Estimates, from a fitted model

Columns: ML-estimated melting point T_m [K]; ML-estimated coefficient of thermal conductivity [W/(m K)]; ML-estimated Debye temperature [K]; ML-estimated average atomic volume [Å³]
NaSCSb: 750 2.0 192 23.5
Cu2GeSe1.42S1.58: 1000 1.5 277 20.0
Mn0.003Cu0.997O: 1500 7.3 330 10.45
NaGaS2: 1200 3.5 265 22.3
Cs3SmBr6: 1100 0.48 114 43.3
Ce2Sb17: 960 7.0 189 29.2
europium monosilicide: 1600 4.7 275 25.3
EuS11: 550 1.4 190 25.3